Output of a DFT surrogate for possibly hypothetical materials

| Compound | Functional | Shortest distance across [Å] |
|---|---|---|
| cubic CdTe(110)/monoclinic Ba<sub>3</sub>As<sub>14</sub>(010) interface | ML-r2SCAN+rVV10 | 2.65 |
| B2 TlCl(100)/cubic CoSi<sub>2</sub>(111) interface | ML-r2SCAN+rVV10 | 3.08 |
| cubic RuAl(110)/SiO<sub>2</sub>(001) [I-42d] interface, fit 2 | ML-r2SCAN+rVV10 | 1.82 |
| tetragonal AgIn<sub>5</sub>Se<sub>8</sub>(001)/orthorhombic SnS(100) interface | ML-r2SCAN+rVV10 | 2.80 |
| C49 HfGe<sub>2</sub>(010)/cubic BaMoO<sub>3</sub>(111) interface, fit 4 | ML-r2SCAN+rVV10 | 2.30 |
| B2 PrCd(100)/cubic Ir(100) interface | ML-r2SCAN+rVV10 | 2.75 |
| trigonal TiSe<sub>2</sub>(0001)/rhombohedral RbTmO<sub>2</sub>(0001) interface | ML-r2SCAN+rVV10 | 3.51 |
| orthorhombic Cu<sub>2</sub>CdGeS<sub>4</sub>(010)/tetragonal BiOBr(001) interface | ML-r2SCAN+rVV10 | 3.37 |
| trigonal Ti<sub>2</sub>O(0001)/triclinic Fe<sub>3</sub>Al<sub>2</sub>Si<sub>3</sub>(001) interface | ML-r2SCAN+rVV10 | 2.37 |
| rhombohedral SbI<sub>3</sub>(01-12)/monoclinic Ga<sub>2</sub>O<sub>3</sub>(100) interface | ML-r2SCAN+rVV10 | 3.04 |
| trigonal La<sub>2</sub>O<sub>2</sub>S(01-11)/cubic GaAs(111)B interface | ML-r2SCAN+rVV10 | 1.86 |
| hexagonal Zr<sub>3</sub>Al<sub>3</sub>C<sub>5</sub>(0001)/rhombohedral Al<sub>4</sub>C<sub>3</sub>(0001) interface | ML-r2SCAN+rVV10 | 2.23 |
| F-43m InAs(110) on P-4m2 AlInP2(001) [zincblende (100)] | ML-r2SCAN+rVV10 | 2.52 |
| Pnma PtSi(100) on F-43m PdMnSb(111), fit 2 | ML-r2SCAN+rVV10 | 2.37 |
| orthorhombic Sr<sub>2</sub>SnS<sub>4</sub>(010)/rhombohedral BaTiF<sub>6</sub>(01-12) interface | ML-r2SCAN+rVV10 | 2.49 |
| defect chalcopyrite ZnAl<sub>2</sub>Se<sub>4</sub>(001)/hexagonal InN(10-10) interface, fit 2 | ML-r2SCAN+rVV10 | 1.86 |
| cubic ScPd<sub>3</sub>(111)/hexagonal close-packed Lu(10-10) interface | ML-r2SCAN+rVV10 | 2.63 |
| Fm-3m Ag(100) on R-3m AgInO2(01-12) | ML-r2SCAN+rVV10 | 2.33 |
| orthorhombic Rb<sub>2</sub>ZnCl<sub>4</sub>(010)/cubic TiN(100) interface | ML-r2SCAN+rVV10 | 2.69 |
| I-42d CaGeN2(001) on Fm-3m CaF2(111) | ML-r2SCAN+rVV10 | 2.09 |
| monoclinic TiO(001)/monoclinic ZrO<sub>2</sub>(11-1) interface | ML-r2SCAN+rVV10 | 1.92 |
| hexagonal Zn(0001)/monoclinic ScTaO<sub>4</sub>(010) interface | ML-r2SCAN+rVV10 | 2.20 |
| rock-salt NbN(100)/tetragonal Sr<sub>4</sub>As<sub>2</sub>O(001) interface | ML-r2SCAN+rVV10 | 2.60 |
| B1 HoAs(100)/trigonal BaMg<sub>2</sub>Bi<sub>2</sub>(0001) interface | ML-r2SCAN+rVV10 | 2.65 |